AlPdRuPt in F-43m; ML-DFT-r2SCAN; atomic volume: 14 Å³ per atom
Zn3Sr4Ba2Si6O21 in C2/c; ML-r2SCAN+U; atomic volume: 14 Å³ per atom
GaIn12Ca3 in P4/mmm; ML-DFT-r2SCAN; intensity reflection coefficient at 650 nm: 86 %
AsTe3 in P4/mmm; ML-r2SCAN+rVV10; universal elastic anisotropy index: 8